ML-r2SCAN gives Rb2Mg2Zr3O9 (rubidium magnesium zirconium oxide) (space group Pc, no. 7) an ionic permittivity of 12.4.

ML-r²SCAN and r²SCAN+rVV10 predicts that As1 Cu1 Se2 (space group Pnma, no. 62) has an ionic permittivity of 8.4.

ML-r²SCAN and r²SCAN+rVV10 predicts that Au2 Ba1 Ge1 Se3 Te1 (space group I41/a, no. 88) has an ionic permittivity of 6.3.

ML-r2SCAN gives Zr3GeO8 (space group I-42m) an ionic permittivity of 18.6.

ML-r2SCAN gives Ge1 N4 Sr2 Zr1 (space group I-4, no. 82) an ionic permittivity of 11.2.

ML-r2SCAN gives Al3 N6 P1 Sr2 (space group P-1, no. 2) an ionic permittivity of 8.5.

ML-r2SCAN gives O8 P2 Sr3 (space group C2/c, no. 15) an ionic permittivity of 8.0.

ML-r²SCAN and PBEsol+U gives B3 Mg1 S6 Tl1 (space group P31c, no. 159) an ionic permittivity of 3.92.

ML-r2SCAN predicts that Bi1 Cl6 O6 Sb1 Si3 (space group R3m, no. 160) has an ionic permittivity of 5.0.

ML-r2SCAN predicts that Ca2BaZrO5 (space group Ima2) has an ionic permittivity of 18.6.

ML-r²SCAN and r²SCAN+rVV10 gives LiInSe2 (space group R-3m) an ionic permittivity of 17.7.

ML-r2SCAN gives Al4 Ca1 P4 Se1 (space group R3m, no. 160) an ionic permittivity of 3.26.

ML-r2SCAN gives AgAlS2 (space group Pna21) an ionic permittivity of 2.43.

ML-r2SCAN predicts that Gd4Zn4O4SeS3 (space group P4mm) has an ionic permittivity of 14.5.

ML-r²SCAN and HSE06 gives NaCrSe2 (space group R3m) an ionic permittivity of 4.40.

ML-r²SCAN and r²SCAN+rVV10 predicts that SrLaGaS4 (space group P21/m) has an ionic permittivity of 11.2.

ML-r2SCAN gives Hf2Zr3TiO12 (hafnium zirconium titanium oxide) (space group P3, no. 143) an ionic permittivity of 28.8.

ML-r2SCAN predicts that Ca2 Cd1 H11 K1 Rh2 (space group Cm, no. 8) has an ionic permittivity of 7.4.

ML-r2SCAN gives Sr4Sc2NbSbO12 (space group C2/c) an ionic permittivity of 27.7.

ML-r²SCAN and r²SCAN+rVV10 gives Ge3 S2 Se1 (space group Pbam, no. 55) an ionic permittivity of 8.4.

ML-r2SCAN predicts that Ge7 P10 Sr1 (space group P1, no. 1) has an ionic permittivity of 7.8.

ML-r²SCAN+U and HSE06 predicts that Sr3MgMn2O8 (strontium magnesium manganese oxide) (space group P4mm, no. 99) has an ionic permittivity of 17.4.

ML-r²SCAN and r²SCAN+rVV10 gives CaYCuS3 (calcium yttrium copper sulfide) (space group Cmcm, no. 63) an ionic permittivity of 8.9.

ML-r²SCAN and r²SCAN+rVV10 gives C4H12BCsO12Sr (space group P1, no. 1) an ionic permittivity of 2.89.